Estimated by a model fitted to DFT

compound, functional, remark, result
hexagonal Cd (101̄0) grown on chalcopyrite CuInTe₂ (103), estimated r2SCAN+rVV10, this method failed a lab check: work of separation, separation work 0.93 J/m^2
cubic YPt₃ (110) grown on orthorhombic PtSi (101), estimated r2SCAN+rVV10, -, separation work 3.58 J/m^2
TaN (101̄1) (P6̄2m) grown on cubic LuMg (100), estimated r2SCAN+rVV10, -, separation work 3.49 J/m^2
cubic Mo₃Ga (111) grown on hexagonal InN (0001)A, estimated r2SCAN+rVV10, this method failed a lab check: work of separation, separation work 4.12 J/m^2
rhombohedral B₆P (101̄1) grown on tetragonal CuGaSe₂ (101), estimated r2SCAN+rVV10, -, separation work 1.27 J/m^2
MoB₂ (101̄4) covered by La (001), estimated r2SCAN+rVV10, "this method has passed no lab check, and failed one on pairs that react", ideal work of separation (W_sep) 2.79 J/m^2
cubic TiIr₃ (110) grown on columbite CaNb₂O₆ (100), estimated r2SCAN+rVV10, this method failed a lab check: work of separation, separation work 0.88 J/m^2
rutile-type TiO₂ (100) covered by Ni (111), estimated r2SCAN+rVV10, this method failed a lab check: a work of adhesion's change between two substrates, ideal work of separation (W_sep) 1.05 J/m^2
tetragonal TaP (103) grown on rhombohedral HgIn (011̄2), estimated r2SCAN+rVV10, -, separation work 1.25 J/m^2
hexagonal Hf (0001) grown on cubic Ca (110), estimated r2SCAN+rVV10, -, separation work 1.74 J/m^2
tetragonal YSi₂ (001) grown on cubic ZrC (100), estimated r2SCAN+rVV10, -, separation work 2.28 J/m^2
CrB-type NiB (010) grown on tetragonal La₂O₂Te (103), estimated r2SCAN+rVV10, this method failed a lab check: work of separation, separation work 1.2 J/m^2